crystal, symmetry, case, method, remark, result
film of cubic Si (100) on SnSe (010) [Cmcm], -, -, ML-r2SCAN+rVV10 with HSE06 band edges, -, valence band offset (Si relative to SnSe) -0.3 eV
Mg2OF2, R-3m, -, ML-r2SCAN+rVV10, -, shear modulus of elasticity 48 GPa
"Si–Sb–Se glass (28 at.% Si, 6 at.% Sb and 66 at.% Se)", -, -, ML-r2SCAN+D3, a learned potential made the glass, formation energy E_f -0.4 eV atom⁻¹
monoclinic FeAsSb, P2₁/c, Vac(Sb), ML-r2SCAN with HSE06 band edges, further charges may be stable, (+1/0) level relative to the valence band maximum 0.4 eV
orthorhombic sodium monophosphide, P2₁2₁2₁, C(P), ML-r2SCAN with HSE06 band edges, further charges may be stable, (0/-1) level relative to the valence band maximum 0.9 eV
KMo2(N2O7)2, P1, -, ML-r2SCAN+U, -, bulk elastic modulus 21 GPa
Pm-3m SrTiO3(100) on Fd-3m La2Zr2O7(110), -, -, ML-r2SCAN+rVV10 with HSE06 band edges, -, valence band offset (SrTiO₃ relative to La₂Zr₂O₇) 0.5 eV
amorphous SiO₂–HfO₂ dielectric stack whose gadolinium oxide interlayer contains 3.6×10¹⁴ cations per square centimetre, -, -, ML-r²SCAN, a learned potential made the glass; this method failed a lab check; the HfO2 is largely crystalline, change in threshold voltage -0.45 V
Nb2Al10Fe3Cu25, P2/m, -, ML-r²SCAN, -, plasma frequency 2.8 eV
tetragonal CuScTe₂, I4̄2d, temperature: 300, ML-r2SCAN+rVV10, -, "isotopically pure average lattice thermal conductivity at 300 K (r2SCAN, BTE) 2.2 W/m-K"
Co (0001) deposited on Zr-terminated ZrB₂ (0001), -, -, ML-r2SCAN+rVV10, this method failed a lab check, separation work 4.7 J/m2
Na2HgGeTeSe3, Cm, "neutral Na vacancy, Na-rich", ML-r²SCAN, -, formation energy E_f 2.5 eV
Rh2ZrSr, I4/mmm, -, ML-r²SCAN, -, ρ(300 K) 14 micro-ohm cm
CaSc2Ga9, P4/mmm, (113) surface, ML-RPBE, -, RPBE ΔE_ads(*C) 3.0 eV
triclinic K₃Ba₅Sr₂H₃₀Pd₃Ru₂, P1̄, -, ML-r²SCAN, -, valence-band hole effective mass 11 m_0
Ra6HfNb8O28, Cm, -, ML-r2SCAN+rVV10, -, predicted VBM–CBM gap 2.7 eV
monoclinic MnZnNiIr₃, P2₁/m, -, ML-r²SCAN, -, ρ(300 K) 42 micro-ohm cm
tetragonal BaCuMgInSe₄, I4̄, Se(Mg), ML-r2SCAN with HSE06 band edges, further charges may be stable, (0/-1) level relative to the valence band maximum 1.1 eV
cubic Gd₂O₃ (110) contacted by tetragonal Ta₅Ge₃ (101), -, -, ML-r2SCAN+rVV10 with HSE06 band edges, this method failed a lab check; 4f levels left out, n-type SBH 1.3 eV
crystalline TiZrN₂ deposited on amorphous Al₂O₃, -, -, ML-r²SCAN, a learned potential made the glass; this method failed a lab check, effective work function 3.2 eV
orthorhombic potassium trichlorocuprate(II), Pnma, "vacancy-mediated Cl self-diffusion, ion charge: -1, path: the easiest", ML-HSE06 on a learned potential's paths, -, diffusion energy barrier 0.4 eV
Fm-3m TiN(100) on I4/mmm Tb2O2Te(103), -, -, ML-r2SCAN+rVV10, this method failed a lab check, ideal work of separation (W_sep) 1.1 J/m2
monoclinic C₄H₁₄Cl₄N₂Pd, P2₁/c, -, ML-HSE06, -, predicted VBM–CBM gap 2.8 eV
(011̄)-oriented triclinic YZnSn surface, P1̄, -, ML-r2SCAN+rVV10, -, work function 4.0 eV